A machine-learned model estimated all of the following values to approximate the stated functional; they are not calculations or measurements. Some random noise has been added.

The entry for the Pb(111)/rock salt-type NaCl(001) stack with 6.5 atoms/nm² of Mg between the layers (remark: not checked against measurements) records the ML-r2SCAN relaxed separation energy per unit area as 0.1 J/m2.
In the case of A-type sesquioxide-type La2O3(0001) coated with Au(111), with an amount of F equivalent to 3/4 ML at the boundary (remark: this method failed a lab check: a work of adhesion's change between two substrates), the work of separation after relaxation from ML-r2SCAN+rVV10 is 0.4 J/m2.
Note on Rh(001)/tetragonal zirconia-type HfO2(001) with O at 9.4 atoms per nm² between film and substrate (remark: not checked against measurements): relaxed interfacial work of separation with ML-r2SCAN is about 0.60 J/m².
ML-r2SCAN+rVV10 predicts the relaxed separation work for the Rh(111)/δ-MoN-type MoN(10-11) interface with 8.5 S atoms per square nanometre (remark: this method has passed no lab check, and failed one on pairs that react) to be about 2.1 J/m2.
If ML-r2SCAN+rVV10 is used for W(110) on NaF(001) (rock salt structure) with a sheet density of 9.6e14 F atoms per cm² between them (remark: this method failed a lab check: a work of adhesion's change between two substrates), the resulting interfacial work of separation (both surfaces relaxed, impurity retained by the one that binds it more strongly) is 0.6 J/m².
ML-r2SCAN+rVV10 impurity-modified work of separation for the TiN(001)/CrB-type VB(111) junction incorporating Cr at 0.29 monolayer coverage (remark: this method has passed no lab check, and failed one on pairs that react): 2.66 J/m².
Modelling Ga(010) on molybdenum disilicide-type WSi2(101) with C at 1.12 monolayer coverage trapped beneath the film (remark: not checked against measurements) with ML-r2SCAN, one finds that the interfacial work of separation is 1.4 J/m2.
Density functional theory with ML-r2SCAN puts the relaxed adhesion energy (work per area to split the interface, minimized over which surface keeps the impurity) for Ag(001) on HfSi(111) (FeB structure) with 8.3e14 Cl atoms per square centimetre trapped beneath the film (remark: not checked against measurements) at 0.4 J/m2.
What does ML-r2SCAN+rVV10 give for the film-substrate work of separation (including relaxation, with the impurity remaining on the surface where it is more stable) of Sn(100) deposited over Ti at a coverage of 1.12 ML on niobium monoxide-type NbO(110) (remark: this method has passed no lab check, and failed one on pairs that react)? 3.00 J/m2.
For Re(0001)/ZrO2(-111) (baddeleyite structure) with O at 0.79 monolayer coverage between film and substrate (remark: not checked against measurements), ML-r2SCAN gives the work of separation as about 0.55 J/m².
For Rh(001) deposited over N at 11.7 atoms per nm² on Ga2O3(11-20) (corundum structure) (remark: not checked against measurements), the work of separation expected from ML-r2SCAN is about 0.4 J/m2.
Checked the ML-r2SCAN relaxed work of adhesion for Cu(111) on In2O3(0001) (corundum structure) with 6.4 Cl atoms per square nanometre trapped beneath the film (remark: not checked against measurements) and got 0.2 J/m2.
For the interface between Al(111) and MgB-ended aluminium diboride-type MgB2(10-14) containing Cl impurities at 1.3e15 cm⁻² (remark: this method has passed no lab check, and failed one on pairs that react), ML-r2SCAN+rVV10 gives the work of separation (relaxed separated slabs minus the joined interface, per unit area, with the impurity on its preferred side) as about 1.7 J/m².
For a system consisting of an interface holding S at a coverage of 1/2 ML between TiN(001) and HfO2(101) (tetragonal zirconia structure) (remark: this method failed a lab check: a work of adhesion's change between two substrates), the ML-r2SCAN+rVV10 relaxed interfacial work of separation is 0.4 J/m2.
The table lists the ML-r2SCAN separation energy per unit area (after relaxation, impurity kept on the side that minimizes the energy) for Ru(0001) on BaO-ended cubic perovskite-type BaSnO3(001) with C at a dose of 1.3e15 cm^-2 where the two meet (remark: not checked against measurements) as 1.15 J/m2.
At the ML-r2SCAN level, the relaxed work of adhesion for the W(110)/Pd2Si(11-21) (Fe2P structure) junction incorporating 1.3e15 O atoms per square centimetre (remark: not checked against measurements) is 0.6 J/m2.
Evaluating the relaxed work of separation (impurity left on the energetically preferred surface) for Ir(001) on rutile-type TiO2(100) with a sheet density of 1.1e15 N atoms per cm² trapped beneath the film (remark: not checked against measurements) with ML-r2SCAN gives about 0.2 J/m2.
Applied to Cu(111) on B-ended CuAl2-type Mo2B(001) with Mn impurities at 9.0e14 cm⁻² between them (remark: not checked against measurements), ML-r2SCAN gives the relaxed work of separation as 3.41 J/m2.
